Estimates from a network trained on simulations for real and hypothetical materials

When AgCo4O4 in I4/m, no. 87 is calculated with ML-GGA-PBEsol, the density is 6.7 g/cm³. When TcS2Cl2 in P-4m2, no. 115 is calculated with ML-r2SCAN+rVV10, the volume is 23 Å³/atom. When AgCoSiO4 in C2/m is calculated with ML-r²SCAN, the hole mass (along c) is 4 m_e. We ran ML-r²SCAN on BaSr2Al6 in I-42d, no. 122 and found that its reflectance (dip in reflectance) is 51 %. We ran ML-r2SCAN+U on In3SbTe3MoRh3O22 in P312, no. 149 and found that its Debye temperature of the mean phonon frequency is 734 K. When Hf2(AsO4)2(SeO4) in Cc, no. 9 is calculated with ML-r2SCAN shifted to the HSE06 gap, the refractive index at 589 nm is 1.7. When CaCu2Al2 in C2/m, no. 12 is calculated with ML-r²SCAN, the interband ε2 (0.5 eV) is 56. We ran ML-r²SCAN on Y4Ti2Al3N3 in C2/c, no. 15 and found that its highest plasma frequency is 2.8 eV. We ran ML-r²SCAN on RbSrB2O6 in P-6m2, no. 187 and found that its magnetic moment is 0.12 μB/atom. When Y10GaFe3Sb2As9 in P2/m, no. 10 is calculated with ML-r²SCAN, the absorption of a small sphere in water (400 to 700 nm) is 12 μm²/μm³. We ran ML-r2SCAN+U on PaN2 in C2/m (at 300 K) and found that its lattice thermal conductivity is 14 W/(m K). When ScVO2(SeO3)2 in Aem2 is calculated with ML-r2SCAN shifted to the HSE06 gap, the refractive index at 589 nm (along c) is 2.2.